Approximate values from a learned model for known or invented materials (not calculations):

Compound  Space group  Case  Method  Remark  Result
Hf7 O16 Pb2  R-3, no. 148  -  ML-r2SCAN shifted to the HSE06 gap  -  Δn (long-wavelength limit) 0.028
Ba2 Br1 O3 Sc1  P4/nmm, no. 129  -  ML-HSE06  -  refractive index 1.93
Ag1 Ba2 Fe1 O6 Sr2  Pnc2, no. 30  -  ML-r2SCAN+U  -  energy advantage of parallel spin alignment over the best alternative arrangement -111 meV per magnetic atom
B14 H28 Na2 O20 Zr1  P-1, no. 2  -  ML-r2SCAN+U+rVV10  -  estimated band-gap deformation potential dE_g/d ln V 0.55 eV
NaAcPo2  R-3m  -  ML-r2SCAN + spin-orbit coupling  -  spin splitting of the conduction band 0.0 meV
Si5 Zn4  I4/mmm, no. 139  -  ML-r2SCAN  -  volume-specific absorption cross-section σ_abs/V of a small sphere in H₂O (700–1350 nm) 3.10 μm²/μm³
SrSn2Cl6·5H2O  C2/c, no. 15  -  ML-r2SCAN  -  highest longitudinal-optic (LO) polar mode frequency 3768 cm-1
Ba1 Bi2  C2/m, no. 12  -  ML-r2SCAN+rVV10  -  product of resistivity and mean free path 57.4 ×10⁻¹⁶ Ω m²
O6 Sc2 Si1 Sr1  Pnma, no. 62  -  ML-r2SCAN shifted to the HSE06 gap  -  threshold energy for direct absorption of 1 per micrometer 6.28 eV
Ba3 O7 Ti2  Imm2, no. 44  -  ML-r2SCAN  -  refractive index 2.20
Ca2 Nb1 O6 Sb1  Pc, no. 7  -  ML-r2SCAN  -  electron-polaron binding energy E_b 227 meV
Al2 Ni2 Y1  I4/mmm, no. 139  -  ML-r2SCAN  -  reflectance at a wavelength of 550 nm 48.7 %
Ag1 Ca1 Ni1 Ti1  Amm2, no. 38  -  ML-r2SCAN  -  DOS(E_F) 0.671 per eV per atom
Ag1 Al2 Mg1  Cmcm, no. 63  -  ML-r2SCAN  -  magnetization M 0.000 μB/atom
Ca2 S6 U1 Zn1  P21/c, no. 14  -  ML-r2SCAN  -  D_calc 4.26 g/cm^3
Pt1 Zn5  Amm2, no. 38  -  ML-r2SCAN  -  interband imaginary permittivity ε″ at 0.75 eV 42.2
Ba5 Ho8 Mn4 O21  P1, no. 1  -  ML-r2SCAN+U  -  highest zone-center longitudinal optical phonon frequency 632 cm-1
amorphous K88H12 (2.102 g/cm3)  -  -  ML-r2SCAN+rVV10  a learned potential made the glass; the potential biases the coordination  average atomic coordination 7.0
Ca1 P2 Rh4  P42/mnm, no. 136  -  ML-r2SCAN  -  quasi-static Q_LSPR (−ε_1/ε_2) at 633 nm 0.20
Bi1 I2 La1 O2  Pmma, no. 51  -  ML-r2SCAN + spin-orbit coupling  -  spin-splitting coefficient α for conduction electrons 0.0000 eV Å
Ni1 Ti2 V1  P6/mmm, no. 191  -  ML-r2SCAN  -  energy advantage of parallel spin alignment over the best alternative arrangement -18 meV per magnetic atom
Cu2BeSiTe4  I-42m  interstitial H  ML-r2SCAN, against HSE06's band edges  -  depth of the defect's deepest level from the nearer band edge 0.247 eV
Au4 Mg2 Sr3  C2/m, no. 12  -  ML-r2SCAN  -  elastic stiffness constant C66 20.0 GPa
La2 Ni6 Sb1  C2/m, no. 12  -  ML-r2SCAN  -  reflectance at a wavelength of 633 nm 55.7 %
BCl3  P63/m  -  ML-r2SCAN + spin-orbit coupling  -  spin splitting of the conduction band 0.0 meV
Cs2TiIBr5  P-1  -  ML-HSE06  -  estimated band gap in the presence of spin-orbit coupling 2.12 eV
Hg2 In1 Li1 Se2 Te2  I-4, no. 82  -  ML-HSE06  -  estimated minimum direct band gap 1.08 eV
Li1 O8 Se2 Tl3  P4122, no. 91  -  ML-r2SCAN  -  m* of holes parallel to the (001) plane 3.4 m₀
LiAl(CO3)2  R-3  -  ML-HSE06  -  estimated minimum direct band gap 7.35 eV
Sc2InN  Immm  -  ML-r2SCAN  -  interband imaginary permittivity ε″ at 0.5 eV 20.1
amorphous W77Si23  -  -  ML-r2SCAN  a learned potential made the glass  average atomic coordination 12.5
Ce2Ga6Cu3Ge3O21  C2/c  -  ML-r2SCAN+U  -  energy separation to the next valence band of the same spin 0.012 eV